Estimates, from a fitted model

Each compound, then its ML-estimated average volume per atom [Å³]
DyH4S2O8N is 10.69
AgAs5C9Br2N2F2 is 18.98
R-3 K0.1Na0.9SbO3 is 13.39
RbAg6Rh3S8 is 19.66
Li2Pt3Mg is 14.31
P4/mmm Co0.2Fe0.8Pd is 13.51
K3Li6GaAs4 is 21.8
Na3MgH5 is 12.59
H4OsN2O3 is 10.28
La8Co0.7Ge5Ni0.3 is 28.1
Fe4Nb2S9 is 17.69
Cs3Rb3Y2Mn2Br16 is 35.7
TaCdSe3 is 23.7
Fm-3m Mn0.96Fe0.04N0.86 is 9.67
Hg3Sb2(SBr4)2 is 30.2
F-43m BiDyGd is 29.6
GdMn4As12 is 18.43
BaWN2 is 16.34
Ru2Co2O7 is 10.26
P6_3 Sm3AlWO9 is 12.21
Cs2Ge3B6Te14 is 29.5
KAs3Ti3O12 is 13.93
Bi1.8Sb0.2Se3 is 28.1
KBa7Si3S12F3 is 25.0
HoZn3As3 is 21.0
Pnn2 Ca7HgO12 is 13.51
Na2Rb2S4V is 28.2
MgH22Se0.05S0.95O15 is 8.86
P2/c Ba14H5F5O3S is 26.5
ScCdAg2 is 18.82
V0.96FeMo0.04SO4 is 13.48
Li2CuTe4H4O16 is 10.91